According to ML-HSE06 + spin-orbit coupling, the Zn0.0625Cd0.9375Se0.9375Te0.0625/Cd0.4375Hg0.5625S heterojunction, (110) orientation, at the in-plane lattice constant of InP (remark: this method failed a lab check) has a barrier height for electrons going from Zn0.0625Cd0.9375Se0.9375Te0.0625 to Hg0.5625Cd0.4375S of -0.6 eV.

According to ML-r2SCAN, amorphous Si42Mg33La25 oxide (remark: a learned potential made the glass) has a predicted E_gap (incl. tail states) of 4.4 eV.